ML estimates (not simulated directly).

[ML-r2SCAN with HSE06 band edges] hexagonal BP (#186), Co_i, in the growth that favours it most (remark: further charges may be stable): formation energy with Fermi level in mid gap = 4.35 eV